Estimates for ideal, clean interfaces

## Pm-3m FeCo(110)/P4132 Nb3Al2C(110)
ML-estimated r2SCAN+rVV10 results
ideal work of separation (W_sep): 3.79 J m-2

## P63/mmc V2GaC(10-10)/I4/mmm Ba2ZrS4(110)
ML-estimated r2SCAN+rVV10 results
remark: this method failed a lab check: work of separation
ideal work of separation (W_sep): 0.93 J m-2

## I4/mmm In(110)/P21/m PbTi3O7(001)
ML-estimated r2SCAN+rVV10 results
remark: this method failed a lab check: work of separation
ideal work of separation (W_sep): 0.6 J m-2

## Fm-3m NaCl(100) on I-42d CuInSe2(101)
ML-estimated r2SCAN+rVV10 results
ideal work of separation (W_sep): 0.19 J m-2

## P4/mmm BaNb4O6(001)/Pm-3m Ti3AlN(111)
ML-estimated r2SCAN+rVV10 results
ideal work of separation (W_sep): 2.43 J m-2

## Cmcm YGe(001) on P-6m2 ZrTe(10-10)
ML-estimated r2SCAN+rVV10 results
ideal work of separation (W_sep): 0.95 J m-2

## Im-3 IrP3(100)/I4/mmm SnF4(001)
ML-estimated r2SCAN+rVV10 results
ideal work of separation (W_sep): 0.28 J m-2

## R-3m Ti5Al2C3(0001) on Pm-3m VRh3(100)
ML-estimated r2SCAN+rVV10 results
ideal work of separation (W_sep): 5.33 J m-2

## Pm-3m Na3OCl(100)/I4/mmm OsAl2(001)
ML-estimated r2SCAN+rVV10 results
ideal work of separation (W_sep): 2.4 J m-2

## P6/mmm YB2(10-10)/Cmcm NiB(111)
ML-estimated r2SCAN+rVV10 results
ideal work of separation (W_sep): 4.41 J m-2

## Fd-3m La2Sn2O7(100) on Fm-3m BaO(100)
ML-estimated r2SCAN+rVV10 results
ideal work of separation (W_sep): 1.28 J m-2

## Bi(0001) deposited on TiO2(101) (anatase type)
ML-estimated r2SCAN+rVV10 results
remark: this method failed a lab check: a work of adhesion's change between two substrates
separation work: 0.32 J m-2

## Fm-3m Au(110)/R-3c AlF3(01-12)
ML-estimated r2SCAN+rVV10 results
remark: this method failed a lab check: work of separation
ideal work of separation (W_sep): 0.35 J m-2

## Fd-3m Ti2C(111) on Pbcn Mo2C(101)
ML-estimated r2SCAN+rVV10 results
ideal work of separation (W_sep): 4.93 J m-2

## P-3m1 Ag2F(01-11)/Pnma BaBr2(001)
ML-estimated r2SCAN+rVV10 results
remark: this method failed a lab check: work of separation
ideal work of separation (W_sep): 0.68 J m-2

## Pnnm Pd2B(110)/P4/mbm YB4(100)
ML-estimated r2SCAN+rVV10 results
ideal work of separation (W_sep): 3.05 J m-2

## I41md TaP(103)/C2/c BiO2(111)
ML-estimated r2SCAN+rVV10 results
remark: this method failed a lab check: work of separation
ideal work of separation (W_sep): 3.12 J m-2

## Os(0001) deposited on orthorhombic perovskite-structured NaTaO3(120)
ML-estimated r2SCAN+rVV10 results
remark: this method failed a lab check: a work of adhesion's change between two substrates
separation work: 1.1 J m-2

## K(110) deposited on WSi-ended W5Si3-structured W5Si3(110)
ML-estimated r2SCAN+rVV10 results
remark: this method has passed no lab check, and failed one on pairs that react
separation work: 1.08 J m-2

## Al3Sc(111) deposited on molybdenum disilicide-structured MoSi2(110)
ML-estimated r2SCAN+rVV10 results
remark: this method has passed no lab check, and failed one on pairs that react
separation work: 2.79 J m-2

## Mo(110) deposited on wolframite-structured InTaO4(010)
ML-estimated r2SCAN+rVV10 results
remark: this method failed a lab check: a work of adhesion's change between two substrates
separation work: 2.37 J m-2

## P4/nmm ZrS(001)/P4/mmm FePt(101)
ML-estimated r2SCAN+rVV10 results
ideal work of separation (W_sep): 1.46 J m-2

## P-3m1 SrMg2Sb2(0001)/P3121 GaPO4(0001)
ML-estimated r2SCAN+rVV10 results
ideal work of separation (W_sep): 2.34 J m-2

## Fm-3m CoSi2(110)/C2/c Ta6S(100)
ML-estimated r2SCAN+rVV10 results
ideal work of separation (W_sep): 3.87 J m-2